Properties predicted by machine learning for materials that may not exist (not calculations).

1. Na2PtO2(001) with a cubic CdS(100) overlayer: ML-r2SCAN+rVV10 with HSE06 band edges VBM of CdS relative to Na2PtO2 -1.2 eV
2. C14H13AgN2O10 (space group P-1), neutral O vacancy, O-rich: ML-r2SCAN+rVV10 E_form 1.7 eV
3. KAu3GeS4 (space group Pbca), (100) surface: ML-r2SCAN+D4 E_vac − E_VBM 5.1 eV
4. CaMgC2O6(10-14) with a Pd3Sn(111) overlayer: ML-r2SCAN+rVV10 with HSE06 band edges (remark: this method failed a lab check) barrier height ΦBn 3.5 eV
5. VSrO4 (space group Cmmm): ML-r2SCAN+U me* 2.7 mₑ
6. As2Te2O9 (space group Cc), As vacancy diffusion, ion charge: 2, path: the easiest: ML-r2SCAN on a learned potential's paths diffusion energy barrier 1.8 eV
7. Cu6As3PO16 (space group P-1): ML-r2SCAN and HSE06 low-frequency dielectric constant 9
8. CuSbTeSe (space group Pnma): ML-r2SCAN+rVV10 formation energy -0.2 eV/atom
9. pyrochlore Mn2Sb2O7: ML-r2SCAN+U modulus of elasticity in shear 93 GPa
10. LiO(0001)/CaO(100): ML-r2SCAN+rVV10 (remark: this method failed a lab check) work of separation 0.8 J/m²
11. Cs4RbK3H8 (space group R-3m): ML-r2SCAN+rVV10 formation energy -0.3 eV/atom
12. RhInPd2(111) (space group P42/mnm): ML-r2SCAN+rVV10 work function 4.7 eV
13. Ir2Si (space group P-62m): ML-DFT-r2SCAN modulus of elasticity in shear 91 GPa
14. amorphous Hf69Zr31 oxynitride with 11% N: ML-r2SCAN+rVV10 (remark: a learned potential made the glass) material density 8.4 g/cc
15. LaAu4GeP2 (space group P4/nmm), V_La⁰, μ_La at the La-rich limit: ML-DFT-r2SCAN E_form 4.5 eV
16. LaPaTe2 (space group R-3m): ML-DFT-r2SCAN formation energy -1.3 eV/atom